Estimated by a model fitted to DFT

Compound; Space group; Case; Method; Result
SiC; P63mc; Mn migration by the vacancy mechanism, 4H, on Si's site, paired with a vacancy of Si, charge -3; ML-r2SCAN meta-GGA; migration barrier 3.58 eV
2H-tungsten diselenide; -; defect pair of substitutional Cl on the Se site and Ni at an interstitial site (Cl_Se–Ni_i); ML-HSE06 hybrid DFT; E_b (neutral defects, isolated defects minus complex) 0.14 eV
Ti; P63/mmc; Br migration by the vacancy mechanism, hcp, on Ti's site, paired with a vacancy of Ti; estimated r2SCAN meta-GGA; migration barrier 1.03 eV
Au; Fm-3m; Sn migration by the vacancy mechanism, fcc, on Au's site, paired with a vacancy of Au; estimated r2SCAN meta-GGA; migration barrier 0.77 eV